Estimates for ideal, clean interfaces

| Crystal | Theory | Remark | Ideal work of separation (W_sep) [J/m2] |
|---|---|---|---|
| cubic ZrOS(110)/cubic KBr(110) | ML-estimated r2SCAN+rVV10 | - | 0.5 |
| hexagonal Ti2InN(0001)/tetragonal SnO(001) | ML-estimated r2SCAN+rVV10 | this method failed a lab check: work of separation | 1.8 |